Machine-learning estimates, not calculations

compound & functional & remark & result \\
\hline
Be(0001) on NbC(110) (rock salt structure) & estimated r2SCAN+rVV10 & this method has passed no lab check, and failed one on pairs that react & interface separation energy 3.77 J/m2 \\
CsCl-type ThTe(110) on hexagonal Zr5Ge3(10-10) & estimated r2SCAN+rVV10 & - & work of separation per unit area 2.64 J/m2 \\
hexagonal AlB2(0001) on hexagonal TaS2(0001) & estimated r2SCAN+rVV10 & - & work of separation per unit area 0.93 J/m2 \\
tetragonal Nb3Si(100) on cubic Nb3Pt(100) & estimated r2SCAN+rVV10 & - & work of separation per unit area 4.9 J/m2 \\
Pm-3m CoAl(110) on P4/nmm PbClF(001) & estimated r2SCAN+rVV10 & this method failed a lab check: work of separation & work of separation per unit area 0.52 J/m2 \\
cubic LaRu2(110) on cubic GeTe(110) & estimated r2SCAN+rVV10 & this method failed a lab check: work of separation & work of separation per unit area 2.7 J/m2 \\
cubic GaN(110) on orthorhombic TlI(010) & estimated r2SCAN+rVV10 & - & work of separation per unit area 0.61 J/m2 \\
I4/m Nb5Se4(100) on Immm Ti3B4(001) & estimated r2SCAN+rVV10 & - & work of separation per unit area 1.7 J/m2 \\
cubic LuMg(100) on rhombohedral RbLaO2(0001) & estimated r2SCAN+rVV10 & this method failed a lab check: work of separation & work of separation per unit area 0.21 J/m2 \\
R-3m BaGeF6(01-12) on Fd-3m C(100) & estimated r2SCAN+rVV10 & - & work of separation per unit area 0.74 J/m2 \\
hexagonal Sm(0001) on B2 HoRh(111) & estimated r2SCAN+rVV10 & - & work of separation per unit area 3.16 J/m2 \\
Pm-3n Nb3Au(110) on Fm-3m Li2Se(110) & estimated r2SCAN+rVV10 & this method failed a lab check: work of separation & work of separation per unit area 1.33 J/m2 \\
orthorhombic Mo2C(010) on B2 TbMg(110) & estimated r2SCAN+rVV10 & - & work of separation per unit area 3.27 J/m2 \\
antiperovskite Ti3InN(100) on cubic SrMg(111) & estimated r2SCAN+rVV10 & - & work of separation per unit area 1.85 J/m2 \\
B2 TiRe(111) on hexagonal BaAg5(0001) & estimated r2SCAN+rVV10 & - & work of separation per unit area 2.75 J/m2 \\
hexagonal LaCu2(10-11) on PbFCl-type NdSF(001) & estimated r2SCAN+rVV10 & this method failed a lab check: work of separation & work of separation per unit area 1.44 J/m2 \\
Ni(001) deposited on pseudobrookite-structured Ta3N5(110) & estimated r2SCAN+rVV10 & this method failed its lab check & interface separation energy 2.48 J/m2 \\
trigonal IrGe4(0001) on orthorhombic Pt2Ge3(100) & estimated r2SCAN+rVV10 & - & work of separation per unit area 2.74 J/m2 \\
D03 LaMg3(100) on bcc W(110) & estimated r2SCAN+rVV10 & - & work of separation per unit area 2.62 J/m2 \\
bcc K(110) on orthorhombic MgB4(100) & estimated r2SCAN+rVV10 & this method failed a lab check: work of separation & work of separation per unit area 0.96 J/m2 \\
orthorhombic SrCaGe(001) on trigonal SrMg2N2(0001) & estimated r2SCAN+rVV10 & - & work of separation per unit area 0.89 J/m2 \\
pyrite-type RuTe2(100) on anti-Ruddlesden-Popper Ca4P2O(001) & estimated r2SCAN+rVV10 & - & work of separation per unit area 0.57 J/m2 \\
D0a TaNi3(010) on hexagonal TaB2(10-11) & estimated r2SCAN+rVV10 & - & work of separation per unit area 4.33 J/m2 \\
NaTl-type LiGa(111) on orthorhombic HfSi2(010) & estimated r2SCAN+rVV10 & - & work of separation per unit area 1.91 J/m2 \\
P213 CoSi(100) on Pm-3m ZrIr3(100) & estimated r2SCAN+rVV10 & - & work of separation per unit area 4.63 J/m2 \\
Rh(111) deposited on TaN-terminated TaN(0001) (ε-TaN type) & estimated r2SCAN+rVV10 & this method has passed no lab check, and failed one on pairs that react & interface separation energy 3.18 J/m2 \\
cubic MgAu(111) on cubic ZnS(110) & estimated r2SCAN+rVV10 & this method failed a lab check: work of separation & work of separation per unit area 0.87 J/m2 \\
Ca(001) deposited on wolframite-structured InTaO4(−111) & estimated r2SCAN+rVV10 & this method failed a lab check: a work of adhesion's change between two substrates & interface separation energy 2.65 J/m2 \\
cubic ZrC(100) on rhombohedral NaInSe2(11-20) & estimated r2SCAN+rVV10 & this method failed a lab check: work of separation & work of separation per unit area 0.7 J/m2 \\
B2 HoRh(110) on cubic ZnSe(110) & estimated r2SCAN+rVV10 & this method failed a lab check: work of separation & work of separation per unit area 1.69 J/m2 \\
cubic MgAl2O4(111) on rhombohedral InF3(01-12) & estimated r2SCAN+rVV10 & - & work of separation per unit area 1.62 J/m2 \\
hexagonal Pd2Si(11-21) on cubic ZrMo2(111) & estimated r2SCAN+rVV10 & - & work of separation per unit area 4.42 J/m2 \\